Machine-learning estimates, not calculations

When interstitial Cr next to interstitial Fe in 2H-AlN is calculated with estimated HSE06 (remark: shallow levels aren't counted), the thermodynamic +3/+2 level above the valence band is 1.11 eV. When the first-neighbour pair formed by Al substituting for Ge and the Si-on-O substitution in rutile GeO2 in P42/mnm is calculated with estimated HSE06 (remark: shallow levels aren't counted), the energy of the -1/-2 transition above the valence band top is 3.23 eV.